{"formula": "cubic LiF(100)/SrHgF₄(001) [I4₁/a] junction", "xc": "ML-r²SCAN+rVV10", "remark": "this method failed a lab check", "work of separation [J/m²]": 0.50}
{"formula": "cubic AuZn(110)/cubic MgO(100) junction", "xc": "ML-r²SCAN+rVV10", "remark": "this method failed a lab check", "work of separation [J/m²]": 0.66}
{"formula": "monoclinic La₂Si₂O₇(011)/orthorhombic Cu₂MgSiSe₄(110) junction", "xc": "ML-r²SCAN+rVV10", "remark": "this method failed a lab check", "work of separation [J/m²]": 0.78}
{"formula": "cubic NiO(100)/cubic InP(110) junction", "xc": "ML-r²SCAN+rVV10", "remark": "this method failed a lab check", "work of separation [J/m²]": 0.74}
{"formula": "orthorhombic Cu₃Al(021)/rhombohedral Ba₃V₂O₈(0001) junction", "xc": "ML-r²SCAN+rVV10", "remark": "this method failed a lab check", "work of separation [J/m²]": 0.64}
{"formula": "tetragonal TaBO₄(110)/W(110) [Im-3m] junction", "xc": "ML-r²SCAN+rVV10", "remark": "this method failed a lab check", "work of separation [J/m²]": 2.55}
{"formula": "orthorhombic TiGe₂(010)/orthorhombic AlGaN₂(100) [wurtzite (11-20)] junction, lattice match 2", "xc": "ML-r²SCAN+rVV10", "remark": "this method failed a lab check", "work of separation [J/m²]": 1.78}
{"formula": "tetragonal ZrAl₃(101)/cubic C(110) junction, lattice match 3", "xc": "ML-r²SCAN+rVV10", "remark": "this method failed a lab check", "work of separation [J/m²]": 4.14}